Estimates from a network trained on simulations for possibly hypothetical materials (not calculations)

ML-rev-vdW-DF2 run on RbSi2 (P-3m1) finished: predicted band gap = 0.00 eV
ML-DFT (r2SCAN) run on CsInBr4 (Pnna) finished: effective mass of electrons = 0.53 m_e
ML-DFT (r2SCAN) run on Ca2Ag2OSeF2 (P4mm) finished: effective mass of electrons = 0.38 m_e
ML-r2SCAN+rVV10 run on Mn3Ca11Te14 (P-4m2), temperature: 300 finished: isotropic average of the lattice thermal conductivity tensor at 300 K without isotopic disorder (phonon Boltzmann equation, r2SCAN meta-GGA) = 3.9 W/mK
ML-r2SCAN+rVV10 run on amorphous 84GeO2·16MgO (remark: a learned potential made the glass) finished: ρ = 3.90 g cm⁻³
ML-DFT (r2SCAN) run on Sc6AuIn5 (Pmma) finished: B0 = 76 GPa
ML-DFT (r2SCAN) run on amorphous Si0.56Y0.44O0.965N0.543 (remark: a learned potential made the glass) finished: static relative permittivity = 12.5
ML-r2SCAN, quasi-harmonic to first order run on Ti4CoNi3 (Pmma) finished: mean linear thermal expansion coefficient at 300 K from r2SCAN = 9.9 10⁻⁶/K
ML-hybrid DFT (HSE06) run on TlAgZnSiSe4 (Pmn21) finished: predicted band gap = 2.18 eV
ML-r2SCAN+rVV10 run on amorphous Si0.65B0.29Y0.06O0.951N0.583 (remark: a learned potential made the glass) finished: ρ = 2.61 g cm⁻³
ML-r2SCAN+rVV10 with HSE06 band edges run on BaAu3GaS4 (Pc), Cl_S (remark: further charges may be stable) finished: (1+/0) charge transition level above the VBM = 1.53 eV
ML-DFT (r2SCAN) run on Ba2IrGa7 (P-4m2) finished: modulus of rigidity (G) = 28.7 GPa
ML-DFT (r2SCAN) run on RbTlPdI4 (P4/mmm) finished: clamped-ion permittivity ε∞ computed with the r2SCAN functional = 4.88
ML-RPBE run on Hf8CN3 (Cmmm), (311) surface finished: E_ads(H) from RPBE = -1.21 eV
ML-r2SCAN+rVV10 with HSE06 band edges run on orthorhombic Cd2GeAs4 (001)/tetragonal Ca4P2O (001) heterostructure finished: valence band offset Ev(Cd2GeAs4) − Ev(Ca4P2O) = 0.45 eV
ML-DFT (r2SCAN) run on PdGe6Sn (P4/mmm) finished: B0 = 75 GPa